Estimates for ideal, clean interfaces

Pd3Te2(110)/TiRe(111) interface
functional: ML-predicted r2SCAN+rVV10
work of separation: 3.99 J/m²

Sn-terminated orthorhombic perovskite-structured SrSnO3(010)/Nb(110) interface
functional: ML-predicted r2SCAN+rVV10
remark: this method failed a lab check: a work of adhesion's change between two substrates
work of separation: 4.11 J/m²

Ti5Al2C3(0001)/BeO(10-10) interface
functional: ML-predicted r2SCAN+rVV10
remark: this method failed a lab check: work of separation
work of separation: 1.81 J/m²

BaSnO3(110)/KLaS2(10-14) interface
functional: ML-predicted r2SCAN+rVV10
work of separation: 0.88 J/m²

TiAl3(001)/RuS2(100) interface
functional: ML-predicted r2SCAN+rVV10
remark: this method failed a lab check: work of separation
work of separation: 3.14 J/m²

V3B4(110)/HfSe3(001) interface
functional: ML-predicted r2SCAN+rVV10
remark: this method failed a lab check: work of separation
work of separation: 1.1 J/m²

V3Sb(100)/NiSi(001) interface
functional: ML-predicted r2SCAN+rVV10
work of separation: 3.52 J/m²

Ti6Ge5(011)/Pd(100) interface
functional: ML-predicted r2SCAN+rVV10
work of separation: 4.46 J/m²

YPt2(111)/cubic ZnS(110) interface
functional: ML-predicted r2SCAN+rVV10
remark: this method failed a lab check: work of separation
work of separation: 1.85 J/m²

Sc3InN(111)/WB(001) interface
functional: ML-predicted r2SCAN+rVV10
work of separation: 3.92 J/m²

Hf5Ge3(10-10)/Zr3Te(110) interface
functional: ML-predicted r2SCAN+rVV10
work of separation: 3.76 J/m²

Fm-3m Au(110) on Fm-3m Co2MnSi(111)
functional: ML-predicted r2SCAN+rVV10
work of separation: 3.24 J/m²

AlNbO4(001)/Li3N(11-20) interface
functional: ML-predicted r2SCAN+rVV10
work of separation: 1.96 J/m²

YSb(100)/SmRh(100) interface
functional: ML-predicted r2SCAN+rVV10
work of separation: 2.35 J/m²

Fm-3m ThN(100) on I4/mmm Pt2Si(100)
functional: ML-predicted r2SCAN+rVV10
work of separation: 2.67 J/m²

Pm-3m TbMg(100) on R-3c LaCuO3(01-12)
functional: ML-predicted r2SCAN+rVV10
work of separation: 7.3 J/m²